Machine-learning estimates, not calculations

O substituting for Si with the As-on-Si substitution as its nearest neighbour in 3C-SiC (F-43m) was studied in estimated HSE06, where its binding energy in the neutral charge state equals 0.56 eV.
Interstitial Cu next to interstitial Cu in monoclinic HfO2 (P21/c) was studied in estimated HSE06, where its stabilization energy of the pair in Cu_i(+1) + Cu_i(+2) → Cu_i–Cu_i(+3) equals -0.09 eV.
Within ML-HSE06, the Si-on-Ga substitution paired with Ti on the Ga sublattice at nearest-neighbour distance in wurtzite GaN is found to have a binding energy (positive if they attract) (between neutral defects) of 0.08 eV.
Within ML-estimated HSE06, a H_i interstitial beside carbon in place of one indium atom in CuAu-I ordered InGaAs2 (an ordered alloy) is found to have a binding energy associated with C_In(+1) + H_i(+1) + 2 e⁻ → C_In–H_i(0) of 1.27 eV.
Within surrogate HSE06, the Cr_i-Fe_i complex in silicon is found to have a binding energy for Cr_i(0) + Fe_i(0) → Cr_i–Fe_i(0) of 0.56 eV.
A complex of a Zn_Al substitution and a Na atom at an interstitial site in θ-Al2O3 (C2/m) was studied in ML-predicted HSE06, where its binding energy of the neutral pair equals 6.4 eV.
Within ML-HSE06, scandium replacing a gallium atom next to interstitial chromium in crystalline InGaZnO4, with Ga and Zn ordered in rows is found to have a binding energy (positive if they attract) (Sc_Ga(0) + Cr_i(+2) → Sc_Ga–Cr_i(+2)) of 0.19 eV.
A complex of substitutional Sb on the Al sublattice and Sb on the Al site in wurtzite AlN (P63mc) was studied in surrogate HSE06, where its binding energy (Fermi level at the conduction band's bottom) equals 0.55 eV.
The nearest-neighbour configuration of Sc substituting for In and an extra Mn atom between lattice sites in bixbyite In2O3 was studied in ML-HSE06, where its complex binding energy, Sc_In(0) + Mn_i(+1) → Sc_In–Mn_i(+1) equals 0.29 eV.
Within ML-predicted HSE06, the nearest-neighbour pair of an extra C atom between lattice sites and the Sr_Zr substitutional defect in monoclinic ZrO2 is found to have a fixed-charge binding energy (q = +2) of 2.21 eV.
The first-neighbour pair formed by Ta substituting for B and Ti occupying one B site in BN (F-43m) was studied in ML-estimated HSE06, where its energy released by the reaction Ta_B(+1) + Ti_B(+1) → Ta_B–Ti_B(+2) equals 0.26 eV.
C on O's site next to Na on Y's site in bixbyite Y2O3 was studied in estimated HSE06, where its complex binding energy for total charge -2 equals 0.28 eV.
A complex of a single B atom replacing Si and Cu substituting for Si at nearest-neighbour separation in α-quartz SiO2 was studied in ML-predicted HSE06, where its energy released by the reaction B_Si(0) + Cu_Si(-1) → B_Si–Cu_Si(-1) equals 1.49 eV.
Re occupying one Zn site immediately neighbouring Al on the Zn sublattice in ZnTe (F-43m) was studied in ML-predicted HSE06, where its binding energy (positive if they attract) (Al_Zn(+1) + Re_Zn(-1) → Al_Zn–Re_Zn(0)) equals 0.41 eV.